Machine-learning estimates, not calculations

According to surrogate HSE06, the C_O–V_O complex in charge state 0 in Y3Al5O12 (Ia-3d) (garnet) has a migration energy of 2.09 eV. According to ML-estimated HSE06, the Sn_Si–V_Si complex carrying total charge +2 in silicon has an activation energy for migration of 1.8 eV. According to surrogate r2SCAN, the La_B–V_B complex with charge -1 in BAs (zinc-blende) has a rate-limiting migration barrier of 3.76 eV. According to surrogate HSE06, the +5 state of As interstitial in orthorhombic YF3 has a rate-limiting migration barrier of 2.22 eV. According to surrogate HSE06, interstitial C with charge +2 in α-Al2O3 has a long-range migration barrier of 2.47 eV. At the ML-predicted r2SCAN level, Sc migration by the vacancy mechanism in ZrO2 (P42/nmc) (tetragonal, on Zr's site, paired with a vacancy of Zr, charge -5) shows a rate-limiting migration barrier of 2.82 eV. At the ML-DFT-r2SCAN level, diffusion of C-site vanadium via C vacancies in TiC (titanium monocarbide) (Fm-3m) (rock-salt) shows a migration barrier of 4.57 eV. At the ML-estimated HSE06 level, vacancy-mediated Cu_Si (V_Si partner), q = -1 in SiC (4H) shows a long-range migration barrier of 4.04 eV.